La0.59Al0.21Ba0.2O1.4 glass
functional: ML-r2SCAN with HSE06's shift
remark: a learned potential made the glass; this method failed a lab check
estimated Eg (Tauc): 4.9 eV

Na2SnTe4 (space group P21/c, monoclinic)
functional: ML-DFT-r2SCAN
estimated bandgap energy: 1.1 eV